compound	space group	system	functional	formation energy [eV]
Ge5MnTh3	Imma, #74	V_Mn^0 defect, Mn-rich	ML-r²SCAN	0.46